Surrogate-model predictions

{"formula": "Pnma YScO3(001) on P212121 BaGeO3(001)", "xc": "ML-predicted r2SCAN+rVV10", "work of separation W_sep [J m⁻²]": 1.38}
{"formula": "P-6m2 NbN(10-11) on I4/mmm Th2N2Te(102)", "xc": "ML-predicted r2SCAN+rVV10", "remark": "this method failed a lab check: work of separation", "work of separation W_sep [J m⁻²]": 1.69}
{"formula": "P63/mmc Nd(0001) on P3121 GaAsO4(0001)", "xc": "ML-predicted r2SCAN+rVV10", "remark": "this method failed a lab check: work of separation", "work of separation W_sep [J m⁻²]": 3.41}
{"formula": "cubic LuS (100)/cubic SnF₃ (100)", "xc": "ML-predicted r2SCAN+rVV10", "remark": "this method failed a lab check: work of separation", "work of separation W_sep [J m⁻²]": 2.42}
{"formula": "cubic GaP (110)/rhombohedral TiNb₃O₆ (101̄1)", "xc": "ML-predicted r2SCAN+rVV10", "work of separation W_sep [J m⁻²]": 0.87}
{"formula": "rhombohedral TlBiTe₂ (101̄4)/trigonal AgScSe₂ (101̄0)", "xc": "ML-predicted r2SCAN+rVV10", "work of separation W_sep [J m⁻²]": 0.46}
{"formula": "I4/mcm Hf2Si(101) on Fm-3m KF(100)", "xc": "ML-predicted r2SCAN+rVV10", "remark": "this method failed a lab check: work of separation", "work of separation W_sep [J m⁻²]": 0.75}
{"formula": "cubic PtSn₂ (111)/rhombohedral MoS₂ (0001)", "xc": "ML-predicted r2SCAN+rVV10", "remark": "this method failed a lab check: work of separation", "work of separation W_sep [J m⁻²]": 0.42}
{"formula": "cubic LaMg₂ (100)/hexagonal Ta₅N₆ (0001)", "xc": "ML-predicted r2SCAN+rVV10", "work of separation W_sep [J m⁻²]": 2.57}
{"formula": "C2/m Sr2Ru3O10(10-1) on I-42d ZnSnP2(100)", "xc": "ML-predicted r2SCAN+rVV10", "remark": "this method failed a lab check: work of separation", "work of separation W_sep [J m⁻²]": 1.66}
{"formula": "orthorhombic Pd₂B (110)/wurtzite CuI (101̄0)", "xc": "ML-predicted r2SCAN+rVV10", "remark": "this method failed a lab check: work of separation", "work of separation W_sep [J m⁻²]": 1.25}
{"formula": "monoclinic TaAs₂ (201̄)/fcc Cu (111)", "xc": "ML-predicted r2SCAN+rVV10", "work of separation W_sep [J m⁻²]": 2.42}
{"formula": "cubic HfO₂ (111)/SiC (100) [F4̄3m]", "xc": "ML-predicted r2SCAN+rVV10", "work of separation W_sep [J m⁻²]": 3.15}
{"formula": "P-31m Ta2N(0001) on Fm-3m Rh(100)", "xc": "ML-predicted r2SCAN+rVV10", "work of separation W_sep [J m⁻²]": 6.96}
{"formula": "A15 Nb₃Au (110)/hexagonal Pt₂Ge (101̄0)", "xc": "ML-predicted r2SCAN+rVV10", "work of separation W_sep [J m⁻²]": 4.63}
{"formula": "R-3m KErS2(10-11) on R-3m Bi2Se3(0001)", "xc": "ML-predicted r2SCAN+rVV10", "work of separation W_sep [J m⁻²]": 0.23}
{"formula": "fcc Rh (100)/antiperovskite Ti₃AlN (110)", "xc": "ML-predicted r2SCAN+rVV10", "work of separation W_sep [J m⁻²]": 5.96}
{"formula": "trigonal SrZn₂As₂ (0001)/hexagonal InN (0001)A", "xc": "ML-predicted r2SCAN+rVV10", "work of separation W_sep [J m⁻²]": 1.84}
{"formula": "fcc Pt (110)/hexagonal MoC (101̄1)", "xc": "ML-predicted r2SCAN+rVV10", "work of separation W_sep [J m⁻²]": 4.68}
{"formula": "orthorhombic CrB (010)/cubic SrSe (100)", "xc": "ML-predicted r2SCAN+rVV10", "remark": "this method failed a lab check: work of separation", "work of separation W_sep [J m⁻²]": 1.36}
{"formula": "monoclinic Nb₂Se (100)/rhombohedral Al₂O₃ (112̄3)", "xc": "ML-predicted r2SCAN+rVV10", "remark": "this method failed a lab check: work of separation", "work of separation W_sep [J m⁻²]": 1.38}
{"formula": "L21 Co₂FeAl (111)/hexagonal Zr₃Al₃C₅ (0001)", "xc": "ML-predicted r2SCAN+rVV10", "work of separation W_sep [J m⁻²]": 3.19}
{"formula": "rhombohedral PdCoO₂ (011̄2)/orthorhombic Sr₃P₄ (010)", "xc": "ML-predicted r2SCAN+rVV10", "remark": "this method failed a lab check: work of separation", "work of separation W_sep [J m⁻²]": 1.31}
{"formula": "monoclinic Ga₂O₃ (100)/monoclinic SrGa₄O₇ (100)", "xc": "ML-predicted r2SCAN+rVV10", "work of separation W_sep [J m⁻²]": 1.48}
{"formula": "R-3m MoB2(01-12) on P-6m2 TaN(10-10)", "xc": "ML-predicted r2SCAN+rVV10", "work of separation W_sep [J m⁻²]": 2.57}
{"formula": "Pt (111) coating on ζ-Fe2N-type Mo₂C (110)", "xc": "ML-predicted r2SCAN+rVV10", "remark": "this method has passed no lab check, and failed one on pairs that react", "work of separation W_sep [J m⁻²]": 4.54}
{"formula": "fcc Cu (100)/tetragonal CuAl₂ (110)", "xc": "ML-predicted r2SCAN+rVV10", "work of separation W_sep [J m⁻²]": 3.04}
{"formula": "monoclinic Hf₂Te (100)/tetragonal AgGaSe₂ (101)", "xc": "ML-predicted r2SCAN+rVV10", "remark": "this method failed a lab check: work of separation", "work of separation W_sep [J m⁻²]": 1.26}
{"formula": "rock-salt HoAs (100)/tetragonal Si₃Ge (112) [diamond structure (110)]", "xc": "ML-predicted r2SCAN+rVV10", "remark": "this method failed a lab check: work of separation", "work of separation W_sep [J m⁻²]": 1.34}
{"formula": "monoclinic ScTaO₄ (110)/cubic LaAlO₃ (110)", "xc": "ML-predicted r2SCAN+rVV10", "work of separation W_sep [J m⁻²]": 2.37}
{"formula": "fcc Ag (110)/antiperovskite Sr₃BiN (110)", "xc": "ML-predicted r2SCAN+rVV10", "remark": "this method failed a lab check: work of separation", "work of separation W_sep [J m⁻²]": 1.29}
{"formula": "tetragonal Zr₅Te₄ (110)/rhombohedral InF₃ (101̄4)", "xc": "ML-predicted r2SCAN+rVV10", "remark": "this method failed a lab check: work of separation", "work of separation W_sep [J m⁻²]": 1.35}